Estimated by a model fitted to DFT

Task: estimate the surrogate r2SCAN+rVV10 result for FePt(100) on VH₂(110).
Answer: work of separation 3.7 J/m²

Q: What does surrogate r2SCAN+rVV10 give for Nb₃B₂(100) on SrNiF₆(112̄0) (remark: this method failed a lab check: work of separation)?
A: The work of separation is 4.6 J/m².

Task: estimate the surrogate r2SCAN+rVV10 result for GaAsO₄(0001) on rhombohedral Ga₂O₃(0001).
Answer: work of separation 2.4 J/m²

Task: estimate the surrogate r2SCAN+rVV10 result for Pt₃Si(101̄) on CdTe(110) (remark: this method failed a lab check: work of separation).
Answer: work of separation 1.2 J/m²